These calculated values have been blurred a little, so none is exact

Calculations on a complex of substitutional P on the Te sublattice and P replacing a Te atom in zinc-blende CdTe (F-43m) with approximate HSE06 yield a binding energy of the -2 complex of -0.44 eV.

With approximate HSE06, we obtain for Mg on the Al sublattice as a nearest neighbour of Si on the Al sublattice in alpha-Al2O3 (R-3c) a binding energy when E_F lies at mid-gap of 0.4 eV.